Properties predicted by machine learning for materials that may not exist

Q: What does an ML model of a dielectric-dependent hybrid + spin-orbit coupling give for the junction between K0.5Ag0.5Ta0.75Nb0.25O3 and K0.5Ag0.5Ta0.25Nb0.75O3, strained to LaSc0.75In0.25O3 (001) (remark: this method failed a lab check)?
A: The valence band discontinuity ΔE_v (positive if higher in the first layer) is -0.1 eV.

Q: What does an ML model of a dielectric-dependent hybrid + spin-orbit coupling give for the junction between β-Ga1.25Al0.75O3 and β-Al0.5In0.25Ga1.25O3, strained to β-Al1.5Ga0.5O3 (010) (remark: this method failed a lab check)?
A: The valence band discontinuity ΔE_v (positive if higher in the first layer) is -0.1 eV.

Task: estimate the ML model of a dielectric-dependent hybrid + spin-orbit coupling result for KNbO3/Ba0.5Ca0.5Hf0.75Ti0.25O3 on Ba0.5Ca0.5HfO3(001) (remark: this method failed a lab check).
Answer: valence band discontinuity ΔE_v (positive if higher in the first layer) 0.5 eV

Q: What does an ML model of a dielectric-dependent hybrid + spin-orbit coupling give for the junction between β-Al0.5In0.25Ga1.25O3 and β-In0.25Al0.75GaO3, strained to β-AlIn0.5Ga0.5O3 (001) (remark: this method failed a lab check)?
A: The valence band discontinuity ΔE_v (positive if higher in the first layer) is 0.1 eV.

Q: What does an ML model of a dielectric-dependent hybrid + spin-orbit coupling give for the junction between SrSnO3 and LaLu0.75Al0.25O3, strained to KTaO3 (001) (remark: this method failed a lab check)?
A: The valence band discontinuity ΔE_v (positive if higher in the first layer) is -1.3 eV.

Q: What does an ML model of a dielectric-dependent hybrid + spin-orbit coupling give for the junction between LaGaO3 and SrZrO3, strained to BaZrO3 (001) (remark: this method failed a lab check)?
A: The valence band discontinuity ΔE_v (positive if higher in the first layer) is 0.6 eV.

Task: estimate the ML model of a dielectric-dependent hybrid + spin-orbit coupling result for PbTiO3/AgNbO3 on KTaO3(001) (remark: this method failed a lab check).
Answer: valence band discontinuity ΔE_v (positive if higher in the first layer) 0.3 eV

Q: What does an ML model of a dielectric-dependent hybrid + spin-orbit coupling give for the junction between Ca0.5Sr0.5SnO3 and SrZrO3, strained to LaSc0.25In0.75O3 (001) (remark: this method failed a lab check)?
A: The valence band discontinuity ΔE_v (positive if higher in the first layer) is -0.1 eV.

Task: estimate the ML model of a dielectric-dependent hybrid + spin-orbit coupling result for the junction between KTaO3 and BaTi0.75Zr0.25O3, strained to K0.5Ag0.5NbO3 (001) (remark: this method failed a lab check).
Answer: valence band discontinuity ΔE_v (positive if higher in the first layer) -0.2 eV

Task: estimate the ML model of a dielectric-dependent hybrid + spin-orbit coupling result for the junction between β-Ga0.5Al1.5O3 and β-Al0.75In0.5Ga0.75O3, strained to β-Al0.75Ga1.25O3 (001) (remark: this method failed a lab check).
Answer: valence band discontinuity ΔE_v (positive if higher in the first layer) -0.5 eV

Q: What does an ML model of a dielectric-dependent hybrid + spin-orbit coupling give for LaAl0.75Sc0.25O3/BaTi0.5Ge0.5O3 on SrTiO3(001) (remark: this method failed a lab check)?
A: The valence band discontinuity ΔE_v (positive if higher in the first layer) is -0.1 eV.

Task: estimate the ML model of a dielectric-dependent hybrid + spin-orbit coupling result for the junction between SrSnO3 and AgNb0.25Ta0.75O3, strained to KNbO3 (001) (remark: this method failed a lab check).
Answer: valence band discontinuity ΔE_v (positive if higher in the first layer) -1.2 eV

Task: estimate the ML model of a dielectric-dependent hybrid + spin-orbit coupling result for the junction between β-Ga1.5In0.5O3 and β-Ga2O3, strained to β-Al0.75Ga1.25O3 (−201) (remark: this method failed a lab check).
Answer: valence band discontinuity ΔE_v (positive if higher in the first layer) 0.4 eV

Task: estimate the ML model of a dielectric-dependent hybrid + spin-orbit coupling result for the junction between β-Ga1.75In0.25O3 and β-In0.5Al0.5GaO3, strained to β-Al0.75In0.25GaO3 (010) (remark: this method failed a lab check).
Answer: valence band discontinuity ΔE_v (positive if higher in the first layer) -0.2 eV

Q: What does an ML model of a dielectric-dependent hybrid + spin-orbit coupling give for K0.5Na0.5Ta0.5Nb0.5O3/Y0.5Bi0.5Al0.25Lu0.75O3 on SrTiO3(001) (remark: this method failed a lab check)?
A: The valence band discontinuity ΔE_v (positive if higher in the first layer) is -1.3 eV.

Q: What does an ML model of a dielectric-dependent hybrid + spin-orbit coupling give for KNbO3/BaZrO3 on LaLuO3(001) (remark: this method failed a lab check)?
A: The valence band discontinuity ΔE_v (positive if higher in the first layer) is 0.6 eV.

Task: estimate the ML model of a dielectric-dependent hybrid + spin-orbit coupling result for the junction between Ba0.5Sr0.5Hf0.25Ti0.75O3 and AgSbO3, strained to NdScO3 (001) (remark: this method failed a lab check).
Answer: valence band discontinuity ΔE_v (positive if higher in the first layer) -0.6 eV

Q: What does an ML model of a dielectric-dependent hybrid + spin-orbit coupling give for PbHfO3/KTaO3 on PbSnO3(001) (remark: this method failed a lab check)?
A: The valence band discontinuity ΔE_v (positive if higher in the first layer) is 0.8 eV.

Q: What does an ML model of a dielectric-dependent hybrid + spin-orbit coupling give for the junction between Pb0.5Ba0.5TiO3 and KTaO3, strained to GdScO3 (001) (remark: this method failed a lab check)?
A: The valence band discontinuity ΔE_v (positive if higher in the first layer) is 1.0 eV.

Task: estimate the ML model of a dielectric-dependent hybrid + spin-orbit coupling result for the junction between β-Al1.25In0.25Ga0.5O3 and β-AlGa0.5In0.5O3, strained to β-AlIn0.25Ga0.75O3 (001) (remark: this method failed a lab check).
Answer: valence band discontinuity ΔE_v (positive if higher in the first layer) -0.3 eV

Q: What does an ML model of a dielectric-dependent hybrid + spin-orbit coupling give for the junction between SrTi0.75Sn0.25O3 and KNb0.25Ta0.75O3, strained to BiScO3 (001) (remark: this method failed a lab check)?
A: The valence band discontinuity ΔE_v (positive if higher in the first layer) is 0.1 eV.

Q: What does an ML model of a dielectric-dependent hybrid + spin-orbit coupling give for the junction between NaNb0.5Ta0.5O3 and PbGe0.5Hf0.5O3, strained to La0.5Y0.5Ga0.5Sc0.5O3 (001) (remark: this method failed a lab check)?
A: The valence band discontinuity ΔE_v (positive if higher in the first layer) is -0.9 eV.

Task: estimate the ML model of a dielectric-dependent hybrid + spin-orbit coupling result for β-Al1.25Ga0.75O3/β-Al1.5Ga0.5O3 on β-Ga2O3(−201) (remark: this method failed a lab check).
Answer: valence band discontinuity ΔE_v (positive if higher in the first layer) 0.1 eV

Task: estimate the ML model of a dielectric-dependent hybrid + spin-orbit coupling result for the junction between La0.5Y0.5Al0.75In0.25O3 and LaLu0.25Sc0.75O3, strained to SrHfO3 (001) (remark: this method failed a lab check).
Answer: valence band discontinuity ΔE_v (positive if higher in the first layer) -0.3 eV